{"compound": "NbIr/cadmium selenide (000-1) Schottky contact", "method": "ML-r2SCAN with HSE06 band edges", "remark": "this method failed a lab check", "electron barrier [eV]": 0.18}
{"compound": "MoNi3/cadmium sulfide (000-1) Schottky contact", "method": "ML-r2SCAN with HSE06 band edges", "remark": "this method failed a lab check", "electron barrier [eV]": 0.50}